# Estimates from a network trained on simulations for possibly hypothetical materials

When O7 Sc3 Ta1 (space group C2221) is calculated with ML-r2SCAN meta-GGA, the valence-band hole effective mass is 1.93 m_e.
When amorphous Ta0.6Ti0.4O2.3 on MoS2 monolayer is calculated with ML-r2SCAN with hybrid band edges (remark: a learned potential made the glass; this method failed a lab check), the conduction band lineup (insulator measured from the semiconductor) is 0.84 eV.